TiSnO4 (Cmmm)
functional: ML-r2SCAN
distance to the next conduction band: 0.94 eV

triclinic Hg3Sn5Mg3Sr3S15 (#2)
functional: ML-r2SCAN
distance to the next conduction band: 0.18 eV

tetragonal Ag2VTmNa2O6 (#121)
functional: ML-r2SCAN
distance to the next conduction band: 0.45 eV

tetragonal SiSeF8 (#82)
functional: ML-r²SCAN+rVV10
distance to the next conduction band: 0.36 eV

orthorhombic sodium magnesium zinc selenide (Na6Mg2ZnSe6) (#55)
functional: ML-r2SCAN
distance to the next conduction band: 0.92 eV

B9H10ClN3O (P-1)
functional: ML-r²SCAN+rVV10
distance to the next conduction band: 0.13 eV

K3Te3As3S4 (P21)
functional: ML-r²SCAN+rVV10
distance to the next conduction band: 0.13 eV

tetragonal rubidium thallium tantalum sulfide (RbTl2TaS4) (#121)
functional: ML-r²SCAN+rVV10
distance to the next conduction band: 0.17 eV